Rough figures, taken from calculations and perturbed at random.

With approximate hybrid DFT (HSE06), the binding energy (positive if they attract) (between neutral defects) for a complex of Si at the Ga position and Hf at the In position in indium gallium zinc oxide InGaZnO4 (P2/m, no. 10, an ordered alloy) is about -0.2 eV.
The approximate hybrid DFT (HSE06) functional places the top of the highest hop in which the guest moves for diffusion of the Zr_{Ga}-V_{Ga} complex in gallium nitride GaN (q = -2) at 0.7 eV.
[approximate DFT (r2SCAN)] The activation energy of diffusion for diffusion of the Ru_{Ag}-V_{Ag} complex in Ag is about 1.61 eV.
Note on a complex of P at the Si position and N at the O position in zircon (O4SiZr) (remark: the host may rearrange around N_O–P_Si(+3)): binding energy (positive if they attract) (N_O(+2) + P_Si(+1) → N_O–P_Si(+3)) with approximate PBE0 is about -0.87 eV.
The approximate DFT (r2SCAN) segregation energy (from the interior of Si) for an interstitial copper impurity at the film-substrate interface of Si0.5Ge0.5 on Si(111) (1.95×10¹⁴ per cm²) (remark: another sort of site lies lower; the alloy is an ordered stand-in) is 0.0 eV.
What does approximate DFT (r2SCAN) give for the upper bound on the migration barrier (in all three dimensions) of Ta interstitial migration in indium gallium zinc oxide InGaZnO4 (P2/m, no. 10, ordered crystalline, q = +5) (remark: The r2SCAN search in the smaller supercell gave a path whose top lies 0.4 eV above this path's highest saddle in that same cell; In r2SCAN a form with the displaced host atom further from the guest, or the host further rearranged, lies up to 1.2 eV below the lowest compact form)? 2.7 eV.
Applied to BaWO4 (001) contacted by LuMg (100) (remark: this method failed a lab check: a barrier's change between two metals on one substrate), approximate r2SCAN+rVV10 with HSE06 band edges gives the electron barrier as 0.1 eV.
For the hole barrier from the lower sheet into the upper of GaSe/GeI2 bilayer (remark: this method failed a lab check: barrier for holes), approximate r2SCAN+rVV10 with HSE06 band edges yields -0.57 eV.
Our approximate dielectric-dependent hybrid + spin-orbit coupling estimate of the hole barrier from the first layer into the second for the interface of β-Al1.5Ga0.5O3 with β-Al0.25In0.25Ga1.5O3, strained to β-Al0.5Ga1.5O3 (010) (remark: this method failed a lab check: barrier for holes) is -0.28 eV.
Approximate DFT (r2SCAN) puts the segregation energy at the deepest site for Ba-doped Ru at 850 K at -2.9 eV.
For the hole barrier for ZnSe (001) with a Rh2Ge overlayer (remark: this method failed a lab check: a barrier's change between two contacts on one III–V crystal; this method failed a lab check: a barrier's change between two nitrides or other such compounds on Si or Ge), the approximate r2SCAN with HSE06 band edges value is about 0.88 eV.
Q: What is the approximate DFT (r2SCAN) transition level above valence band (+1/0) for a complex of B at the Al position and B at the Al position in aluminum nitride AlN? A: 1.34 eV.
